Machine-learning estimates, not calculations

Crystal	Space group	Case	Theory	Result
β-trisilicon tetranitride	P6₃/m	Ti–Li defect pair (Ti(Si)–Li(Si))	ML-estimated HSE	binding energy of the complex ((Li(Si)-Ti(Si))¹⁻ formed from Li(Si)¹⁻ + Ti(Si)⁰, positive means attraction) 0.57 eV
cuprite red copper oxide	-	N–vacancy defect pair (Nᵢ–V(Cu))	ML-predicted HSE	binding energy of the complex (Fermi level in the middle of the gap, positive means attraction) 1.76 eV
α-quartz SiO2	P3221	C on O's site next to K on Si's site	surrogate HSE	binding energy of the complex ((C(O)-K(Si))²⁺ formed from C(O)²⁺ + K(Si)⁰, positive means attraction) 8.33 eV
cubic Y2O3	Ia-3	Sn on Y's site next to Zr on Y's site	ML-HSE	binding energy of the complex ((Sn(Y)-Zr(Y))¹⁻ formed from Sn(Y)¹⁻ + Zr(Y)⁰, positive means attraction) 0.49 eV
sinoite (disilicon dinitride oxide)	-	Mn–C defect pair (Mnᵢ–C(N))	surrogate HSE	binding energy of the complex (Fermi level in the middle of the gap, positive means attraction) 1.73 eV
zinc-blende InP	F-43m	Ga on P's site next to a vacancy of P	ML-estimated HSE	binding energy of the complex (neutral defects, positive means attraction) 1.21 eV
antiferrodistortive strontium titanium trioxide	-	Nb–C defect pair (Nb(Sr)–C(Ti))	ML-estimated HSE	binding energy of the complex ((C(Ti)-Nb(Sr))³⁺ formed from C(Ti)⁰ + Nb(Sr)³⁺, positive means attraction) 0.54 eV
3C-carborundum	F4̄3m	Ni–C defect pair (Ni(C)–C(Si))	surrogate HSE	binding energy of the complex ((C(Si)-Ni(C))²⁺ formed from C(Si)⁰ + Ni(C)²⁺, positive means attraction) 2.28 eV